Task: estimate the ML-r²SCAN+rVV10 result for the (0001) surface of Sr<sub>5</sub>Nb<sub>4</sub>O<sub>15</sub> (P-3m1).
Answer: ionisation energy 5.51 eV

Task: estimate the ML-r2SCAN meta-GGA result for YMgSn (P2/m).
Answer: modulus of rigidity 39.4 GPa

Task: estimate the ML-r²SCAN with HSE06 band edges result for a C dopant on a N site (CN) in Mg<sub>3</sub>BN<sub>3</sub> (P6<sub>3</sub>/mmc) (remark: further charges may be stable).
Answer: (-/0) CTL above the VBM 1.09 eV

Q: What does ML-r²SCAN on a learned potential's paths give for migration of the P vacancy in Y<sub>2</sub>Be<sub>12</sub>P<sub>7</sub> (P-6) (path: the easiest)?
A: The migration barrier is 1.77 eV.